Surrogate-model predictions

When a cubic Mo3Ge(110)/cubic V3Sn(110) stack is calculated with surrogate r2SCAN+rVV10, the work of separation is 6.83 J/m2. We ran surrogate r2SCAN+rVV10 on a cubic SrPd2(100)/cubic FeS2(100) stack (remark: this method failed a lab check: work of separation) and found that its work of separation is 1.74 J/m2. We ran surrogate r2SCAN+rVV10 on a TiSi2(111) [Fddd]/SiO2(001) [P41212] stack (remark: this method failed a lab check: work of separation) and found that its work of separation is 1.88 J/m2. When Al3Sc(111) on YVO4(100) (zircon structure) is calculated with surrogate r2SCAN+rVV10 (remark: this method failed a lab check: a work of adhesion's change between two substrates), the work of separation is 1.1 J/m2. We ran surrogate r2SCAN+rVV10 on an orthorhombic Cs2P3(100)/orthorhombic Rh2O3(001) stack and found that its work of separation is 1.07 J/m2. We ran surrogate r2SCAN+rVV10 on an orthorhombic ScGe(001)/cubic V3Sn(110) stack and found that its work of separation is 3.42 J/m2. When K(110) on C-ended WC(0001) (tungsten carbide structure) is calculated with surrogate r2SCAN+rVV10 (remark: this method has passed no lab check, and failed one on pairs that react), the work of separation is 1.64 J/m2. We ran surrogate r2SCAN+rVV10 on an orthorhombic SrHfO3(010)/orthorhombic Cs2Se3(010) stack and found that its work of separation is 0.62 J/m2. We ran surrogate r2SCAN+rVV10 on a rhombohedral Ni3C(01-12)/CaCu5-type ThIr5(11-21) stack and found that its work of separation is 4.46 J/m2. When Cmc21 MoP2(010) on Immm Na2PtO2(011) is calculated with surrogate r2SCAN+rVV10 (remark: this method failed a lab check: work of separation), the work of separation is 0.7 J/m2. We ran surrogate r2SCAN+rVV10 on Nb2O5(100) (B-type pentoxide type) with a Pt(001) overlayer (remark: this method failed a lab check: a work of adhesion's change between two substrates) and found that its work of separation is 1.24 J/m2. When a L12 VRh3(111)/β-Mg2Si(111) stack is calculated with surrogate r2SCAN+rVV10 (remark: this method failed a lab check: work of separation), the work of separation is 2.62 J/m2. When Pnna SnWO4(010) on Amm2 BaTiO3(100) is calculated with surrogate r2SCAN+rVV10, the work of separation is 0.43 J/m2. We ran surrogate r2SCAN+rVV10 on Cmcm MgTi2O5(001) on Cmc21 Si2N2O(100) and found that its work of separation is 2.78 J/m2. We ran surrogate r2SCAN+rVV10 on an orthorhombic Au2O3(100)/trigonal Tm2O2S(0001) stack and found that its work of separation is 1.51 J/m2. We ran surrogate r2SCAN+rVV10 on a trigonal IrGe4(0001)/cubic ZrRh3(111) stack and found that its work of separation is 3.57 J/m2. We ran surrogate r2SCAN+rVV10 on a cubic PbS(110)/tetragonal InGaAs2(100) [zincblende (110)] stack and found that its work of separation is 0.96 J/m2. We ran surrogate r2SCAN+rVV10 on Pm-3m NiAl(110) on Fm-3m PaAs(100) and found that its work of separation is 2.2 J/m2. When P-6m2 NbN(10-10) on Fm-3m Pd(100) is calculated with surrogate r2SCAN+rVV10, the work of separation is 2.62 J/m2. When R-3m RbTbSe2(0001) on R-3m KLaS2(0001) is calculated with surrogate r2SCAN+rVV10, the work of separation is 1.19 J/m2. When a cubic K2Se(110)/cubic MgS(100) stack is calculated with surrogate r2SCAN+rVV10, the work of separation is 0.45 J/m2. When a rhombohedral Fe2O3(0001)/α-SeO2(100) stack is calculated with surrogate r2SCAN+rVV10, the work of separation is 0.54 J/m2. When a face-centered cubic Ni(111)/orthorhombic RuGa2(001) stack is calculated with surrogate r2SCAN+rVV10 (remark: this method failed a lab check: work of separation), the work of separation is 3.96 J/m2. When a hexagonal MoTe2(0001)/tetragonal CsAgO(110) stack is calculated with surrogate r2SCAN+rVV10, the work of separation is 0.33 J/m2.